Approximate values from a learned model for real and hypothetical materials

CaRu2IrO (P4/mmm) was studied in ML-r2SCAN, where its resistivity times mean free path along worst axis equals 15.9 ×10⁻¹⁶ Ω m². hexagonal Ba₅Ga₅Pb (P6̄m2, hexagonal) was studied in ML-r2SCAN, where its formation energy with spin-orbit coupling equals -0.58 eV/atom. Within ML-r2SCAN, orthorhombic Rb₂NiP₂ (Cmcm, orthorhombic) is found to have a vibrational free energy (1000 K) of -443 meV/atom. monoclinic Ce₂Mn₂V₂Sb₄P (Cm, monoclinic) was studied in ML-r2SCAN, where its largest atomic moment equals 3.85 μB.